* Ti₂CaCuO₆ (013) surface (space group Amm2): ML-r2SCAN+rVV10 ionization potential 6.06 eV
* LiSbS2 (space group Pnma), (001) surface: ML-r2SCAN+D4 ionization potential 5.78 eV
* LaAs₂ (010) surface (space group P2₁/c): ML-r2SCAN meta-GGA ionization potential 3.75 eV
* BiLi₇Se₂ (101̄1) surface (space group P6₃/mmc): ML-r2SCAN+rVV10 ionization potential 3.31 eV
* Yb₃RbO₅ (101) surface (space group Pnma): ML-r2SCAN meta-GGA ionization potential 3.41 eV
* MoIn₂Ba₃O₉ (121) surface (space group Immm): ML-r2SCAN meta-GGA ionization potential 5.57 eV
* Ag₃SbS₄ (010) surface (space group Pmn2₁): ML-r2SCAN+rVV10 ionization potential 5.75 eV
* ordered AgTe₀.₅S₀.₅ (001) surface (space group P2₁): ML-r2SCAN+rVV10 ionization potential 5.15 eV
* MoNb₄Ba₇O₂₀ (202̄1) surface (space group P3m1): ML-r2SCAN meta-GGA ionization potential 5.00 eV
* Fe8O21 (space group P-1), (012) surface: ML-r2SCAN+U ionization potential 6.75 eV
* BeMg₂Ho₂Li₂Te₇ (110) surface (space group Cmc2₁): ML-r2SCAN meta-GGA (remark: 4f levels left out) ionization potential 5.42 eV
* Ga₄CdAs₄S (203̄) surface (space group C2/m): ML-r2SCAN+rVV10 ionization potential 5.32 eV